Estimates, from a fitted model

The ML-estimated refractive index of Pr2Al4O9 (Pbam) (room temperature) is 1.85.
The ML-estimated refractive index of PbSe0.07S0.93 (Fm-3m, no. 225) (room temperature) is 4.81.